Machine-learning estimates, not calculations

| Formula | Symmetry | System | Functional | Result |
|---|---|---|---|---|
| w-AlN | - | nearest-neighbour pair of the N vacancy and the Ta-on-Al substitution | ML-estimated HSE06 | energy released by the reaction Ta_Al(+2) + v_N(+2) → Ta_Al–v_N(+4) -1.6 eV |
| monoclinic HfO2 | - | nearest-neighbour configuration of the K interstitial and one La atom in place of a host Hf atom | estimated HSE06 | pair binding energy (La_Hf(0) + K_i(+1) → La_Hf–K_i(+1)) 0.24 eV |
| zinc-blende BN | - | nearest-neighbor pair of a F interstitial and substitutional C on the N sublattice | ML-HSE06 | pair binding energy at total charge +1 2.17 eV |
| rock-salt MgO | - | B_Mg-O_Mg pair | ML-estimated HSE06 | binding energy for B_Mg(0) + O_Mg(-3) → B_Mg–O_Mg(-3) 3.24 eV |
| wurtzite ZnO | P63mc | nearest-neighbour pair of N at a site normally held by O and C at an interstitial site | ML-estimated HSE06 | energy released by the reaction N_O(0) + C_i(+1) → N_O–C_i(+1) 2.47 eV |
| corundum (Al2O3) | - | C_i interstitial next to a cobalt interstitial | ML-predicted HSE06 | binding energy with pair and constituents neutral 3.37 eV |
| β-Ga2O3 | C2/m | Sc atom occupying a Ga site next to a Zn atom occupying a Ga site | ML-estimated HSE06 | binding energy of the complex formed via Sc_Ga(0) + Zn_Ga(0) → Sc_Ga–Zn_Ga(0) 0.06 eV |
| wurtzite GaN | P63mc | complex of La at a Ga site and O replacing a N atom | ML-estimated HSE06 | binding energy with the Fermi level at the valence band's top 0.37 eV |
| crystalline InGaZnO4, with Ga and Zn ordered in rows | - | single B atom replacing Ga immediately neighbouring Mg substituting for Ga | surrogate HSE06 | binding energy of the +1 complex 0.5 eV |
| zinc-blende ZnTe | - | 1NN complex of Mn at an interstitial site with As occupying one Zn site | ML-estimated HSE06 | binding energy (positive if they attract) (As_Zn(+1) + Mn_i(+1) → As_Zn–Mn_i(+2)) 0.13 eV |
| α-quartz SiO2 | - | vacant Si site beside a Sn_Si substitution | surrogate HSE06 | binding energy associated with Sn_Si(0) + v_Si(-1) → Sn_Si–v_Si(-1) 2.68 eV |
| α-quartz GeO2 | P3121 | Si-on-Ge substitution and Fe substituting for Ge on neighbouring sites | ML-estimated HSE06 | binding energy (positive if they attract) (Fe_Ge(0) + Si_Ge(0) → Fe_Ge–Si_Ge(0)) 0.13 eV |
| zinc-blende GaAs | - | 1NN complex of the K interstitial with a single Li interstitial | surrogate HSE06 | charge-conserving binding energy for K_i(+1) + Li_i(+1) → K_i–Li_i(+2) -0.24 eV |
| diamond | - | Mn occupying one C site immediately neighbouring one Mg atom in place of a host C atom | ML-HSE06 | binding energy with the Fermi level at the valence band's top 4.05 eV |
| rutile SnO2 | - | C on the O site next to substitutional W on the Sn sublattice | ML-HSE06 | association energy for C_O(+2) + W_Sn(+2) → C_O–W_Sn(+4) -0.78 eV |
| bixbyite In2O3 | - | La on the In sublattice adjacent to the Zr-on-In substitution | estimated HSE06 | binding energy of the pair in charge state +2 -0.11 eV |
| silicon | - | extra Co atom between lattice sites in the first coordination shell of the C-on-Si substitution | ML-estimated HSE06 | binding energy (positive if they attract) (C_Si(0) + Co_i(0) → C_Si–Co_i(0)) 0.08 eV |
| 4H-SiC | - | nearest-neighbour configuration of one Li atom in an interstitial position and one As atom in place of a host C atom | estimated HSE06 | binding energy at E_F = the valence band's top -0.23 eV |
| hexagonal La2O3 | - | empty La lattice site immediately neighbouring an interstitial C atom | estimated HSE06 | reaction energy gain for v_La(-3) + C_i(+2) → v_La–C_i(-1) 3.08 eV |
| ZB InP | - | one Mn atom in place of a host In atom paired with the P vacancy at nearest-neighbour distance | ML-predicted HSE06 | fixed-charge binding energy for Mn_In(+1) + v_P(+1) → Mn_In–v_P(+2) 0.92 eV |
| zinc-blende CdTe | - | complex of the Mo-on-Cd substitution and P substituting for Te at nearest-neighbour separation | ML-estimated HSE06 | stabilization energy of the pair in Mo_Cd(+1) + P_Te(-1) → Mo_Cd–P_Te(0) 0.54 eV |
| wurtzite BeO | - | first-neighbour pair formed by an interstitial Be atom and the Ga-on-Be substitution | ML-HSE06 | binding energy (positive if they attract) (Fermi level at mid-gap) -1.11 eV |
| beta-Si3N4 | P63/m | 1NN complex of a vacancy left by a missing N atom with a single K atom replacing Si | ML-estimated HSE06 | pair binding energy for a Fermi level at mid-gap 5.1 eV |
| rhombohedral LaAlO3 | R-3c | one K atom in an interstitial position and Zr at a site normally held by Al on neighbouring sites | ML-HSE06 | binding energy (positive if they attract) (Zr_Al(+1) + K_i(+1) → Zr_Al–K_i(+2)) -0.06 eV |
| HfZrO4 | Pc | complex of Y substituting for Hf and a vacant Zr site, an ordered alloy | ML-estimated HSE06 | binding energy for Y_Hf(+1) + v_Zr(0) → Y_Hf–v_Zr(+1) 1.2 eV |
| zinc-blende GaP | - | substitutional Hf on the Ga sublattice next to Hf in place of one Ga atom | estimated HSE06 | charge-neutral pair binding energy -0.11 eV |
| monoclinic ZrO2 | P21/c | Mn at an interstitial site immediately neighbouring Mg at a site normally held by Zr | ML-estimated HSE06 | binding energy of the +3 complex 1.62 eV |